Estimated by a model fitted to DFT

Q: What does estimated r2SCAN+rVV10 give for P6/mmm YCo5(11-21)/P-3m1 magnesium iodide (0001) (remark: this method failed a lab check: work of separation)?
A: The work of separation is 0.49 J/m².